ML-r²SCAN with HSE06 band edges gives Lu5Si3 on Si (111), with segregated B (remark: this method failed a lab check) an n-type barrier height of 0.28 eV.

ML-r²SCAN+rVV10 with HSE06 band edges gives the Pt3Sn (111)–baddeleyite-type HfO2 (−111) interface an n-type barrier height of 2.50 eV.

ML-DFT-r2SCAN predicts that Cr1 Ga5 Ir10 Nb6 Ru6 in P-1 has a bare plasma frequency ωpl of 2.13 eV.

ML-r²SCAN with hybrid band edges predicts that amorphous Si0.7Y0.3O1.59N0.18 on Si3Ge (remark: a learned potential made the glass; this method failed a lab check) has a CBO (Si0.7Y0.3O1.59N0.18 − Si3Ge) of 2.56 eV.